| formula | symmetry | method | result |
|---|---|---|---|
| monoclinic Au2Pd2Sc | C2/m, No. 12 | ML-r²SCAN | lowest plasma frequency 4.46 eV |
| Cs3AgSn3Se8 | R-3 | ML-r2SCAN+rVV10 | gap slope with pressure 30 meV/GPa |
| orthorhombic AuGa2Pt | Pmmn, No. 59 | ML-r²SCAN | interband ε2 (1 eV) 25.3 |
| CdCoNiAs | R3m | ML-PBEsol | states at Fermi level 0.61 per eV per atom |